Within ML-r²SCAN+rVV10, amorphous Nb44Hf39Ti17 oxide (remark: a learned potential made the glass) is found to have a ρ of 6.11 g/cm3.

Within ML-r2SCAN meta-GGA, Ta54Zr23Co11Si12 glass (remark: a learned potential made the glass) is found to have a ρ of 11.98 g/cm3.